* K(110)/BaO-ended BaTiO3(001) stack: ML-r2SCAN+rVV10 with HSE06 band edges electron barrier 0.34 eV
* TiN(001)/Na2O(110) stack: ML-r2SCAN+rVV10 with HSE06 band edges electron barrier -0.01 eV
* Al(001)/Na2O(111) stack: ML-r2SCAN+rVV10 with HSE06 band edges electron barrier 2.53 eV
* Sb(0001)/NaF(110) stack: ML-r2SCAN+rVV10 with HSE06 band edges electron barrier 4.53 eV
* Pb(111)/LaInO3(100) stack: ML-r2SCAN+rVV10 with HSE06 band edges electron barrier 1.30 eV
* CuZn(110)/LiCl(110) stack: ML-r2SCAN+rVV10 with HSE06 band edges electron barrier 4.11 eV
* Pt3Sn(111)/LaOBr(001) stack: ML-r2SCAN+rVV10 with HSE06 band edges electron barrier 2.14 eV
* Cu(111)/ThO2(111) stack: ML-r2SCAN+rVV10 with HSE06 band edges electron barrier 2.56 eV
* Mg(0001)/TeO2(100) stack: ML-r2SCAN+rVV10 with HSE06 band edges electron barrier 1.52 eV
* Sr(111)/CuAlO2(01−12) stack: ML-r2SCAN+rVV10 with HSE06 band edges electron barrier 0.98 eV
* TiAl(101) on HfSiO4(100) (zircon structure): ML-r2SCAN+rVV10 with HSE06 band edges electron barrier 2.28 eV
* Au(111) on Ta2O5(100) (B-type pentoxide structure): ML-r2SCAN+rVV10 with HSE06 band edges electron barrier 0.85 eV
* Sb(0001)/MgO(001) stack: ML-r2SCAN+rVV10 with HSE06 band edges electron barrier 4.48 eV
* W(110) on CaZrO3(001) (orthorhombic perovskite structure): ML-r2SCAN+rVV10 with HSE06 band edges electron barrier 1.39 eV
* Re(0001)/ZnGa2O4(001) stack: ML-r2SCAN+rVV10 with HSE06 band edges electron barrier 0.96 eV
* In(101)/Y2SiO5(001) stack: ML-r2SCAN+rVV10 with HSE06 band edges electron barrier 2.80 eV
* Rh(001)/PbWO4(101) stack: ML-r2SCAN+rVV10 with HSE06 band edges electron barrier 2.18 eV
* Ni(111)/MgO(110) stack: ML-r2SCAN+rVV10 with HSE06 band edges electron barrier 3.17 eV
* Rh(001)/TiO2-ended BaTiO3(001) stack: ML-r2SCAN+rVV10 with HSE06 band edges electron barrier 0.39 eV
* TiN(001) on LaScO3(100) (orthorhombic perovskite structure): ML-r2SCAN+rVV10 with HSE06 band edges electron barrier 1.63 eV
* Cu3Au(111)/LiGaO2(100) stack: ML-r2SCAN+rVV10 with HSE06 band edges electron barrier 2.05 eV
* Ni(001)/SrO(110) stack: ML-r2SCAN+rVV10 with HSE06 band edges electron barrier 1.73 eV
* Zn(0001) on La-ended La2SiO5(010) (X1 oxyorthosilicate structure): ML-r2SCAN+rVV10 with HSE06 band edges electron barrier 2.29 eV
* CoAl(110)/MgF2(110) stack: ML-r2SCAN+rVV10 with HSE06 band edges electron barrier 2.85 eV
* NiAl(110) on In2O3(01−12) (corundum structure): ML-r2SCAN+rVV10 with HSE06 band edges electron barrier -0.38 eV
* Pb(001)/SrHfO3(001) stack: ML-r2SCAN+rVV10 with HSE06 band edges electron barrier 2.09 eV
* AgMg(110)/SrO(110) stack: ML-r2SCAN+rVV10 with HSE06 band edges electron barrier 1.25 eV
* Ce(001)/polar orthorhombic hafnia-type HfO2(100) stack: ML-r2SCAN+rVV10 with HSE06 band edges electron barrier 1.42 eV
* Mg(0001)/β-gallia-type Ga2O3(010) stack: ML-r2SCAN+rVV10 with HSE06 band edges electron barrier 0.34 eV
* W(110) on SnO(001) (litharge structure): ML-r2SCAN+rVV10 with HSE06 band edges electron barrier -0.08 eV
* CuAu(101)/Sr-ended SrHfO3(101) stack: ML-r2SCAN+rVV10 with HSE06 band edges electron barrier 2.98 eV